Crystal & Space group & Functional & Universal anisotropy index \\
\hline
orthorhombic CaYSn$_{2}$ & Pmn2$_{1}$ & ML-DFT-r2SCAN & 0.54 \\
rhombohedral La$_{3}$Ga$_{4}$ & R$\bar{3}$ & ML-DFT-r2SCAN & 1.03 \\
rhombohedral ordered Ca$_{0.5}$Sr$_{0.5}$TiO$_{3}$ & R3 & ML-DFT-r2SCAN & 0.44 \\
hexagonal Ni$_{2}$ScGe & P6$_{3}$/mmc & ML-DFT-r2SCAN & 0.125 \\